Estimates from a network trained on simulations for possibly hypothetical materials (not calculations):

ML-r2SCAN meta-GGA run on PrP₂ (P2₁/c) finished: ionic permittivity = 7.2
ML-r²SCAN and r²SCAN+rVV10 run on Bi₂ZnS₄ (Fd3̄m) finished: ionic permittivity = 23.8
ML-r²SCAN and r²SCAN+rVV10 run on S₄H₄AgF₄N₂NbO (Cmce) finished: ionic permittivity = 3.58
ML-r2SCAN meta-GGA run on LiNaLaNbO₅ (P4/nmm) finished: ionic permittivity = 12.1